Machine-learning estimates, not calculations

Q: What does ML-r2SCAN+rVV10 give for the AlB2(10-11) (P6/mmm)/Zr5Al3C(0001) (P63/mcm) interface?
A: The work of separation W_sep is 3.82 J m⁻².

Task: estimate the ML-r2SCAN+rVV10 result for the AlTi4N3(0001) (P63/mmc)/InVO4(011) (Cmcm) interface (remark: this method failed a lab check: work of separation).
Answer: work of separation W_sep 3.84 J m⁻²

Task: estimate the ML-r2SCAN+rVV10 result for the Mo(111) (Im-3m)/TlI(001) (Cmcm) interface (remark: this method failed a lab check: work of separation).
Answer: work of separation W_sep 1.35 J m⁻²

Q: What does ML-r2SCAN+rVV10 give for Re(0001) on an Al-terminated Ti2AlC(0001) substrate (remark: this method has passed no lab check, and failed one on pairs that react)?
A: The work of separation W_sep is 4.18 J m⁻².